Estimated by a model fitted to DFT

## CoAl (110) deposited on ThNi2 (10-11)
ML-r²SCAN+rVV10 results
W_sep: 3.24 J/m²

## NbFeSb (110) deposited on SrP (10-10)
ML-r²SCAN+rVV10 results
W_sep: 2.12 J/m²

## rhombohedral LaAlO3 (10-14) deposited on KErTe2 (10-14)
ML-r²SCAN+rVV10 results
W_sep: 0.97 J/m²

## NbRu (110) deposited on Ta2N (11-2-1)
ML-r²SCAN+rVV10 results
W_sep: 4.58 J/m²

## Sr (111) deposited on calcium hexaboride-type LaB6 (111)
ML-r²SCAN+rVV10 results
remark: this method has passed no lab check, and failed one on pairs that react
W_sep: 1.38 J/m²

## Pt (100) deposited on PtGe (011)
ML-r²SCAN+rVV10 results
W_sep: 3.43 J/m²

## LaCu2 (0001) deposited on HfIr3 (111)
ML-r²SCAN+rVV10 results
W_sep: 3.53 J/m²

## Pt (111) deposited on BaMg2Bi2 (0001)
ML-r²SCAN+rVV10 results
remark: this method failed a lab check: work of separation
W_sep: 2.35 J/m²

## Sn (100) deposited on Nb6C5 (110)
ML-r²SCAN+rVV10 results
W_sep: 2.23 J/m²

## Pm-3m TaIr3(111) on P4/nmm BiOCl(001)
ML-r²SCAN+rVV10 results
remark: this method failed a lab check: work of separation
W_sep: 0.53 J/m²

## SnO (001) deposited on YCuS2 (101)
ML-r²SCAN+rVV10 results
W_sep: 0.53 J/m²

## MgPd (110) deposited on Pd3S (001)
ML-r²SCAN+rVV10 results
W_sep: 2.39 J/m²

## Fm-3m ScAs(100) on Fm-3m LaMg3(111)
ML-r²SCAN+rVV10 results
W_sep: 1.37 J/m²

## AcH2 (111) deposited on Sm (0001)
ML-r²SCAN+rVV10 results
W_sep: 1.55 J/m²

## Fd-3m LuIr2(100) on Pa-3 SrN2O6(100)
ML-r²SCAN+rVV10 results
remark: this method failed a lab check: work of separation
W_sep: 2.24 J/m²

## Cu (110) deposited on ZrS2 (0001)
ML-r²SCAN+rVV10 results
remark: this method failed a lab check: work of separation
W_sep: 1.22 J/m²

## I-42d SiO2(101) on F-43m BeS(110)
ML-r²SCAN+rVV10 results
W_sep: 1.77 J/m²

## Ru (10-10) deposited on Hf3Ge (100)
ML-r²SCAN+rVV10 results
W_sep: 5.03 J/m²

## Rb2Te (111) deposited on B6P (0001)
ML-r²SCAN+rVV10 results
W_sep: 0.69 J/m²

## ZrGe (110) deposited on Cu2CdSnS4 (001)
ML-r²SCAN+rVV10 results
remark: this method failed a lab check: work of separation
W_sep: 1.17 J/m²

## CoSi (100) deposited on TaNi3 (010)
ML-r²SCAN+rVV10 results
W_sep: 4.88 J/m²

## Sn (110) deposited on rhombohedral GeTe (11-20)
ML-r²SCAN+rVV10 results
remark: this method failed a lab check: work of separation
W_sep: 0.7 J/m²

## LaTe (100) deposited on Ag (100)
ML-r²SCAN+rVV10 results
W_sep: 1.19 J/m²

## YGe (001) deposited on Ru2B3 (10-12)
ML-r²SCAN+rVV10 results
W_sep: 2.8 J/m²